Estimates for ideal, clean interfaces

With estimated r2SCAN+rVV10, we obtain for CrB-type NiB(111) with a hexagonal Pt$_2$Si$_3$(10-10) overlayer a work of separation (WoS) of 2.22 J/m2.
Calculations on P6/mmm LaGa2(10-11) on Cmmm BiTi8O7(010) with estimated r2SCAN+rVV10 yield a work of separation (WoS) of 1.61 J/m2.
Calculations on fluorite-type PrH$_2$(110) with a Pu2C3-type Y$_2$C$_3$(110) overlayer with estimated r2SCAN+rVV10 yield a work of separation (WoS) of 2.02 J/m2.
Calculations on C2/m NbSb2(20-1) on P-3m1 CaMg2As2(0001) with estimated r2SCAN+rVV10 (remark: this method failed a lab check: work of separation) yield a work of separation (WoS) of 0.77 J/m2.
Calculations on tetragonal CuGaTe$_2$(110) with a bcc Na(110) overlayer with estimated r2SCAN+rVV10 (remark: this method failed a lab check: work of separation) yield a work of separation (WoS) of 1.09 J/m2.
Calculations on Na(110) on IrO2(101) (rutile structure) with estimated r2SCAN+rVV10 (remark: this method has passed no lab check, and failed one on pairs that react) yield an interfacial cleavage energy of 2.24 J/m2.
Calculations on rhombohedral B(10-11) with a trirutile MgTa$_2$O$_6$(100) overlayer with estimated r2SCAN+rVV10 yield a work of separation (WoS) of 2.15 J/m2.
Calculations on rhombohedral NiTiO$_3$(0001) with a hexagonal V$_2$AlC(0001) overlayer with estimated r2SCAN+rVV10 (remark: this method failed a lab check: work of separation) yield a work of separation (WoS) of 3.43 J/m2.
With estimated r2SCAN+rVV10, we obtain for cubic BeS(111)B with a rhombohedral Al$_4$C$_3$(0001) overlayer a work of separation (WoS) of 1.7 J/m2.
With estimated r2SCAN+rVV10, we obtain for α-Pt$_2$Si(101) with a bcc Li(100) overlayer a work of separation (WoS) of 2.8 J/m2.
Calculations on B2 YAg(100) with a L21 Co$_2$FeAl(110) overlayer with estimated r2SCAN+rVV10 yield a work of separation (WoS) of 3.33 J/m2.
With estimated r2SCAN+rVV10, we obtain for fcc Cu(111) with a rhombohedral Ni$_3$Se$_2$(01-12) overlayer a work of separation (WoS) of 1.35 J/m2.
Calculations on the interface between Ba(110) and YTaO$_4$(010) with estimated r2SCAN+rVV10 (remark: this method failed a lab check: a work of adhesion's change between two substrates) yield an interfacial cleavage energy of 0.92 J/m2.
Calculations on the interface between CoAl(110) and N-terminated MoN(11−20) with estimated r2SCAN+rVV10 (remark: this method has passed no lab check, and failed one on pairs that react) yield an interfacial cleavage energy of 2.21 J/m2.
With estimated r2SCAN+rVV10, we obtain for hexagonal Ti$_2$GaC(0001) with a rhombohedral MoB$_2$(01-12) overlayer a work of separation (WoS) of 4.25 J/m2.
Calculations on Pmc21 AlInN2(100) [wurtzite (11-20)] on R-3c LaAlO3(10-14) with estimated r2SCAN+rVV10 yield a work of separation (WoS) of 2.29 J/m2.
With estimated r2SCAN+rVV10, we obtain for Fd-3m Bi2Ru2O7(111) on P4/mmm CoPt(101) a work of separation (WoS) of 1.81 J/m2.
With estimated r2SCAN+rVV10, we obtain for the interface between Ce(001) and YTaO$_4$(−111) (remark: this method failed a lab check: a work of adhesion's change between two substrates) an interfacial cleavage energy of 1.47 J/m2.
Calculations on Fm-3m Ir(110) on Pnma Ir2Si(001) with estimated r2SCAN+rVV10 yield a work of separation (WoS) of 5.55 J/m2.
With estimated r2SCAN+rVV10, we obtain for β-W(110) with a monoclinic NbSb$_2$(10-1) overlayer a work of separation (WoS) of 2.71 J/m2.
Calculations on Pm-3m ThTe(110) on Fm-3m Ag(111) with estimated r2SCAN+rVV10 yield a work of separation (WoS) of 1.63 J/m2.
With estimated r2SCAN+rVV10, we obtain for tetragonal W$_5$Si$_3$(100) with an orthorhombic MoP$_2$(010) overlayer a work of separation (WoS) of 2.14 J/m2.
Calculations on the interface between Al(001) and IrO$_2$(100) with estimated r2SCAN+rVV10 (remark: this method has passed no lab check, and failed one on pairs that react) yield an interfacial cleavage energy of 4.82 J/m2.
With estimated r2SCAN+rVV10, we obtain for cubic KCl(100) with a cubic ScPt(110) overlayer (remark: this method failed a lab check: work of separation) a work of separation (WoS) of 0.4 J/m2.
Calculations on Pnma HfSi(210) on P63/mmc Ti2AlN(0001) with estimated r2SCAN+rVV10 yield a work of separation (WoS) of 3.9 J/m2.
With estimated r2SCAN+rVV10, we obtain for cubic Ca(111) with a tetragonal TaO$_2$(101) overlayer a work of separation (WoS) of 1.7 J/m2.
With estimated r2SCAN+rVV10, we obtain for tetragonal FePd(101) with a C49 ZrSi$_2$(001) overlayer a work of separation (WoS) of 3.19 J/m2.
With estimated r2SCAN+rVV10, we obtain for columbite MgNb$_2$O$_6$(100) with an orthorhombic SrZnO$_2$(001) overlayer a work of separation (WoS) of 1.66 J/m2.
Calculations on tetragonal Sr$_4$P$_2$O(101) with a cubic GeTe(111) overlayer with estimated r2SCAN+rVV10 yield a work of separation (WoS) of 1.03 J/m2.
With estimated r2SCAN+rVV10, we obtain for Fm-3m ScSe(100) on Fm-3m Pd(110) a work of separation (WoS) of 3.34 J/m2.
With estimated r2SCAN+rVV10, we obtain for bcc Na(110) with a CsCl-type NdCd(111) overlayer a work of separation (WoS) of 0.88 J/m2.
Calculations on orthorhombic BaSiO$_3$(001) with a tetragonal TiAl$_3$(101) overlayer with estimated r2SCAN+rVV10 (remark: this method failed a lab check: work of separation) yield a work of separation (WoS) of 1.31 J/m2.